# Surrogate-model predictions for possibly hypothetical materials (not calculations)

Q: What does ML-r²SCAN give for InNi4Au (F-43m)?
A: The elastic constant (C12) is 136 GPa.

Q: What does ML-r²SCAN give for Ba3SrON2 (P4/mmm)?
A: The elastic constant (C12) is 36 GPa.